Crystal, Functional, Areal energy density of the interface [J/m2]
Cd on InP(001), ML-DFT-r2SCAN, 0.52
Nb3Au contact on AlSb(110), ML-DFT-r2SCAN, 0.77
MgRh contact on GaN(000-1), ML-DFT-r2SCAN, 1.50
Ti3Sb contact on AlN(0001), ML-DFT-r2SCAN, 1.59